| formula | symmetry | case | theory | remark | result |
|---|---|---|---|---|---|
| a-Ba$_{0.36}$Y$_{0.24}$Zr$_{0.24}$Sr$_{0.16}$O$_{1.203}$N$_{0.105}$ | - | - | ML-r2SCAN+rVV10 | a learned potential made the glass | mass density 5.15 g cm⁻³ |
| a-Ga$_{65}$Ge$_{11}$Te$_{19}$S$_5$ | - | - | ML-r2SCAN+rVV10 | a learned potential made the glass | formation energy -0.05 eV per atom |
| TaCaO$_4$(010) | P-1 | from the bulk band edges | ML-HSE | - | E$_{vac}$ − E$_{VBM}$ 6.90 eV |
| Sn$_4$Pd$_4$Sr$_3$(101) | Immm | - | ML-GGA-PBEsol | - | E$_{vac}$ − E$_F$ 2.86 eV |
| Ir$_3$Si$_4$ | Pnma | - | ML-r²SCAN | - | Drude plasma energy ħΩ_p 3.18 eV |
| alpha-AlCuCl$_4$ | - | - | ML-r²SCAN | - | predicted energy band gap 3.09 eV |
| CuNO3 | R-3c | O vacancy | ML-DD-RSH-CAM | further charges may be stable | ε(+/0) − E$_v$ 1.15 eV |
| Mg$_2$SiGeN$_4$ | Cmc2$_1$ | - | ML-r2SCAN+rVV10 | - | predicted energy band gap 2.95 eV |
| amorphous 52.4SnO$_2$-22GeO$_2$-20.9WO$_3$-4.7Bi$_2$O$_3$ (mol%) | - | - | ML-r2SCAN with HSE06's shift | a learned potential made the glass; this method failed a lab check | predicted Tauc bandgap E$_g$ 3.61 eV |
| Li2NpMo2O10 | P-1 | - | ML-r²SCAN | - | hole eff. mass 41 m_0 |
| MgNaBO$_3$ | P2$_1$/c | - | ML-r²SCAN | - | CBM effective mass 0.51 m_0 |
| Ti$_9$Ce$_3$Si$_2$O$_{28}$ | P-1 | - | ML-r²SCAN | - | bulk modulus B$_0$ 163 GPa |
| ScNiSi/AlSb(001) Schottky contact | - | - | ML-r²SCAN | - | interfacial energy 0.66 J/m2 |
| CrBi$_3$Se$_6$(21-1) | P2$_1$/m | from the bulk band edges | ML-r2SCAN+rVV10 | - | E$_{vac}$ − E$_{VBM}$ 5.10 eV |
| Co$_9$Zn$_2$Th | R-3m | - | ML-r²SCAN | - | bulk modulus B$_0$ 154 GPa |
| Hf$_2$CuO$_5$ | P-1 | - | ML-r2SCAN+U | - | hole eff. mass 5.5 m_0 |
| HfB$_2$(11-21) | P6/mmm | - | an ML model of the study of adsorption in HSE06 (starting from r2SCAN's structures) | - | ΔE_H* (HSE06) -1.08 eV |
| ML SnS in contact with IrTe$_2$ | - | - | ML-r2SCAN+rVV10 | - | unrelaxed work of separation W$_{sep}$ 0.39 J/m2 |
| Ca8Rh3Au2 | R3 | - | ML-GGA-PBEsol | - | electron-phonon resistivity at 300 K 44.5 micro-ohm cm |
| Sr3Co3O8 | Cm | Ta on Co's site | ML-r2SCAN with HSE06 band edges | further charges may be stable | ε(+/0) − E$_v$ 1.58 eV |
| CsMgSbCl6 | P312 | - | ML-r2SCAN+rVV10 | - | hole eff. mass 16.2 m_0 |
| Hf14ZrMoO32 | P1 | - | ML-HSE | - | ε$_∞$ 4.48 |
| Al$_3$ZnSc | Pnma | - | ML-r²SCAN | - | Drude plasma energy ħΩ_p 3.94 eV |
| amorphous SiO$_2$–HfO$_2$ dielectric stack incorporating a layer of Te–Zr–O with cation fractions of 50% Te and 50% Zr | - | - | ML-r²SCAN | a learned potential made the glass; this method failed a lab check; the HfO2 is largely crystalline | threshold voltage shift -0.512 V |
| amorphous 55.3SiO$_2$-17.6Y$_2$O$_3$-27.1SrO (mol%) | - | - | ML-r²SCAN | a learned potential made the glass | predicted band gap including tail states 4.48 eV |
| NiLi$_4$SbO$_6$ | I4/m | - | ML-r2SCAN+U | - | predicted energy band gap 1.01 eV |
| Al$_2$Cd$_3$La$_3$(001) | Cmcm | - | ML-RPBE | - | RPBE-calculated adsorption energy E$_{ads}$ for CO -1.40 eV |
| BaLi$_2$SiS$_4$(100) | I-42m | - | ML-r2SCAN+rVV10 | - | E$_{vac}$ − E$_{VBM}$ 6.41 eV |
| CaGdMg2 | P4/mmm | (001) surface | an ML model of the study of adsorption in HSE06+D4 (starting from r2SCAN's structures) | - | HSE06-D4 adsorption energy of OH -2.37 eV |
| K6BaO4 | P63mc | - | ML-r²SCAN | without LO-TO splitting | highest-frequency Γ mode without LO–TO splitting 373 cm⁻¹ |
| orthorhombic ScAlN$_2$(100) [wurtzite (11-20)]/tetragonal Nb$_5$Si$_3$(101) interface | - | - | ML-r2SCAN+rVV10 | this method failed a lab check | work of separation 2.77 J/m2 |
| Pd$_7$Bi$_4$La$_2$Ca$_6$ | I4/mcm | - | ML-r²SCAN | - | G 24.5 GPa |